Properties predicted by machine learning for materials that may not exist (not calculations):

With ML-r2SCAN, we obtain for a (103) slab of tetragonal PdNb₂H₂ in I4/mmm, No. 139 a H₂O adsorption energy using the regularized-restored SCAN (r²SCAN) functional of -0.78 eV.
With ML-r2SCAN, we obtain for the (111) surface of SrMg4Pd in Pmma a CO adsorption energy using the regularized-restored SCAN (r²SCAN) functional of -1.08 eV.